Note: every value here is a machine-learned estimate of the named method's result; none was calculated or measured. Some random noise has been added.

In the ML-estimated r2SCAN+rVV10 description of the TiN(001)/RuSi(110) (caesium chloride structure) junction incorporating Cl at a dose of 5.6e14 cm^-2 (remark: this method has passed no lab check, and failed one on pairs that react), the relaxed film-substrate work of separation is 1.0 J/m².
In ML-estimated r2SCAN, the relaxed separation energy per unit area associated with the Bi(0001)/Sc-ended ScB2(0001) (aluminium diboride structure) boundary decorated with 5.4 Si atoms per square nanometre (remark: not checked against measurements) is 0.9 J/m2.
The separation energy per unit area (after relaxation, impurity kept on the side that minimizes the energy) for B-ended ScB2(11-21) (aluminium diboride structure) covered first with 1.9e14 H atoms per square centimetre and then with Sb(0001) (remark: not checked against measurements), according to ML-estimated r2SCAN, is about 0.9 J/m2.
What does ML-estimated r2SCAN+rVV10 give for the relaxed separation energy per unit area of an interface holding Cl at 12.0 atoms per nm² between Ag(111) and CuAl2-type Ni2B(112) (remark: this method has passed no lab check, and failed one on pairs that react)? about 2.1 J/m2.
Applied to the TiN(001)/WC-ended ζ-Fe2N-type W2C(110) interface with O at 0.33 monolayer coverage (remark: this method has passed no lab check, and failed one on pairs that react), ML-estimated r2SCAN+rVV10 gives the work of adhesion (energy per area to part the interface into relaxed surfaces, leaving the impurity where the energy is lower) as 1.6 J/m².
For a system consisting of Ta(110) deposited over 4.7e14 atoms/cm² of P on YTaO4(010) (M′-fergusonite structure) (remark: this method failed a lab check: a work of adhesion's change between two substrates), the ML-estimated r2SCAN+rVV10 relaxed work of separation (impurity left on the energetically preferred surface) is 0.3 J/m2.
The work of separation (relaxed separated slabs minus the joined interface, per unit area, with the impurity on its preferred side) for Co(0001) on CaF2(111) (fluorite structure) with a sheet density of 3.9e14 N atoms per cm² between them (remark: not checked against measurements), according to ML-estimated r2SCAN, is 0.4 J/m².
Evaluating the relaxed separation energy per unit area for a layer of Pt3Sn(111) on a substrate of rock salt-type TiC(001) with an amount of Cl equivalent to 0.15 ML sandwiched between them (remark: this method has passed no lab check, and failed one on pairs that react) with ML-estimated r2SCAN+rVV10 gives 1.1 J/m².
Turning to a layer of Rh(001) on a substrate of β-silicon nitride-type Si3N4(0001) with a sheet density of 2.0e14 S atoms per cm² sandwiched between them (remark: not checked against measurements), the ML-estimated r2SCAN work of separation after relaxation amounts to 1.40 J/m².
ML-estimated r2SCAN+rVV10 relaxed interfacial work of separation for Pb(111) in contact with V-ended V2AlC(0001) (211 MAX structure) across an interface containing F at 12.9 atoms per nm² (remark: this method has passed no lab check, and failed one on pairs that react): 0.36 J/m².
With exchange and correlation described by ML-estimated r2SCAN+rVV10, the interfacial work of separation for an interface holding N at 0.50 monolayer coverage between Sn(100) and ZnWO4(010) (wolframite structure) (remark: this method failed a lab check: a work of adhesion's change between two substrates) is 0.8 J/m².
Result for rock salt-type SrO(110) covered first with 3.6 atoms of O per square nanometre and then with Ru(0001) (remark: not checked against measurements), ML-estimated r2SCAN level, relaxed work of separation: about 0.95 J/m2.
Turning to In(101) in contact with β-YF3-type YF3(111) across an interface containing Mg at 1.15 monolayer coverage (remark: this method failed a lab check: a work of adhesion's change between two substrates), the ML-estimated r2SCAN+rVV10 work of separation amounts to 0.87 J/m2.
ML-estimated r2SCAN puts the work of separation for a layer of Ta(110) on a substrate of YF3(111) (β-YF3 structure) with 11.8 O atoms per square nanometre sandwiched between them (remark: not checked against measurements) at 0.6 J/m².
Q: What is the ML-estimated r2SCAN relaxed work of separation (cost per unit area of detaching the film, with the impurity on the more favourable face) for a film of Ag(111) on Ta-ended TaB2(0001) (aluminium diboride structure) with 0.50 ML of Ti at the interface (remark: not checked against measurements)? A: about 2.9 J/m².
Estimated relaxed separation energy per unit area for the Bi(0001)/W-ended W2B(001) (CuAl2 structure) boundary decorated with S impurities at 1.4e15 cm⁻² (remark: not checked against measurements) (ML-estimated r2SCAN): 0.4 J/m2.
